Machine-learning estimates, not calculations

Formula, Theory, Remark, Result
orthorhombic Ru4Si3 (001)/γ′-Cu3Al (001) interface, surrogate r²SCAN+rVV10, -, work of interfacial separation 4.1 J/m^2
monoclinic Ir4Si5 (001)/rhombohedral InSe (0001) interface, surrogate r²SCAN+rVV10, this method failed a lab check: work of separation, work of interfacial separation 0.6 J/m^2
hexagonal MnAs (10-11)/hexagonal Nb4AlC3 (0001) interface, surrogate r²SCAN+rVV10, -, work of interfacial separation 3.4 J/m^2
cubic LaPt2 (111)/L12 CuAu3 (111) interface, surrogate r²SCAN+rVV10, -, work of interfacial separation 2.9 J/m^2
tetragonal Sn (100)/tetragonal TaAs (001) interface, surrogate r²SCAN+rVV10, -, work of interfacial separation 3.1 J/m^2
Sr (111) on a VN (001) substrate, surrogate r²SCAN+rVV10, "this method has passed no lab check, and failed one on pairs that react", work of separation (WoS) 1.3 J/m^2
orthorhombic Sr2SnS4 (100)/cubic RbH (110) interface, surrogate r²SCAN+rVV10, -, work of interfacial separation 0.6 J/m^2
tetragonal YSi2 (001)/fluorite-type PtIn2 (111) interface, surrogate r²SCAN+rVV10, -, work of interfacial separation 1.5 J/m^2
mullite-type Bi2Al4O9 (010)/perovskite CaSnO3 (001) interface, surrogate r²SCAN+rVV10, -, work of interfacial separation 0.6 J/m^2
Cmcm Nb2B3(111) on Fm-3m KCl(100), surrogate r²SCAN+rVV10, this method failed a lab check: work of separation, work of interfacial separation 0.6 J/m^2
CuZn (110) on a CaWO4 (112) substrate, surrogate r²SCAN+rVV10, this method failed a lab check: a work of adhesion's change between two substrates, work of separation (WoS) 0.5 J/m^2
tetragonal SrS2 (112)/β-ThCl4 (001) interface, surrogate r²SCAN+rVV10, -, work of interfacial separation 0.5 J/m^2
fcc Pd (100)/orthorhombic ScAlN2 (100) [wurtzite (11-20)] interface, surrogate r²SCAN+rVV10, this method failed a lab check: work of separation, work of interfacial separation 2.4 J/m^2
tetragonal MgH2 (100)/β-Mg2V2O7 (001) interface, surrogate r²SCAN+rVV10, -, work of interfacial separation 0.8 J/m^2
trigonal Ac2O3 (0001)/orthorhombic BaGeO3 (001) interface, surrogate r²SCAN+rVV10, -, work of interfacial separation 0.9 J/m^2
fcc Al (110)/orthorhombic CoGe2 (111) interface, surrogate r²SCAN+rVV10, -, work of interfacial separation 2.1 J/m^2
TiO2 (101) [I41/amd]/monoclinic ZrS3 (001) interface, surrogate r²SCAN+rVV10, -, work of interfacial separation 0.3 J/m^2
tetragonal Zr3Ge (100)/orthorhombic FeP2 (101) interface, surrogate r²SCAN+rVV10, this method failed a lab check: work of separation, work of interfacial separation 4.3 J/m^2
Au(111) on ZnTiO3(0001) (ilmenite structure), surrogate r²SCAN+rVV10, this method failed a lab check: a work of adhesion's change between two substrates, work of separation (WoS) 0.9 J/m^2
orthorhombic SrNbO3 (010)/tetragonal SmSF (001) interface, surrogate r²SCAN+rVV10, this method failed a lab check: work of separation, work of interfacial separation 1.9 J/m^2
hcp Os (0001)/cementite-type Cr3C (001) interface, surrogate r²SCAN+rVV10, -, work of interfacial separation 6.5 J/m^2
Fd-3m PrMg2(111) on Pm-3m LuMg(111), surrogate r²SCAN+rVV10, -, work of interfacial separation 1.9 J/m^2
hexagonal TiB2 (0001)/rutile IrO2 (101) interface, surrogate r²SCAN+rVV10, -, work of interfacial separation 6.8 J/m^2
P63/mmc Er(10-10) on Im-3m W(110), surrogate r²SCAN+rVV10, -, work of interfacial separation 3.6 J/m^2
cubic BaNbO3 (110)/tetragonal AlInP2 (112) [zincblende (110)] interface, surrogate r²SCAN+rVV10, this method failed a lab check: work of separation, work of interfacial separation 1.5 J/m^2
P42/mnm TaO2(101) on Pbca ZnAs(001), surrogate r²SCAN+rVV10, this method failed a lab check: work of separation, work of interfacial separation 1.2 J/m^2
tetragonal Y2Ge2O7 (001)/cubic CaO (100) interface, surrogate r²SCAN+rVV10, -, work of interfacial separation 1.2 J/m^2
orthorhombic NbB (010)/GaSe (0001) [P63/mmc] interface, surrogate r²SCAN+rVV10, this method failed a lab check: work of separation, work of interfacial separation 1.6 J/m^2
tetragonal TiAl3 (001)/B20 PdGa (100) interface, surrogate r²SCAN+rVV10, -, work of interfacial separation 2.8 J/m^2
tetragonal CoGa3 (111)/rhombohedral Bi4Se3 (0001) interface, surrogate r²SCAN+rVV10, -, work of interfacial separation 0.8 J/m^2
C15 HfMo2 (100)/monoclinic NbSb2 (20-1) interface, surrogate r²SCAN+rVV10, -, work of interfacial separation 3.1 J/m^2
rhombohedral PtTe (0001)/β-WP2 (010) interface, surrogate r²SCAN+rVV10, -, work of interfacial separation 0.5 J/m^2